Estimates for ideal, clean interfaces

PbO (001) with a Cu3Au (111) overlayer by surrogate r²SCAN+rVV10 (remark: this method failed a lab check: a work of adhesion's change between two substrates) → reversible work per unit area to separate the interface into two free surfaces 0.9 J m-2
Pm-3m CsPbCl3(100) on Cmce BaB2Se6(001) by surrogate r²SCAN+rVV10 → work per unit area to separate the interface into two free surfaces 0.3 J m-2
C49-structured TiSi2 (010) with an Y (0001) overlayer by surrogate r²SCAN+rVV10 (remark: this method has passed no lab check, and failed one on pairs that react) → reversible work per unit area to separate the interface into two free surfaces 3 J m-2
MoSe2 (0001) [P6_3/mmc] on top of SnO2 (110) [P4_2/mnm] by surrogate r²SCAN+rVV10 → work per unit area to separate the interface into two free surfaces 0.4 J m-2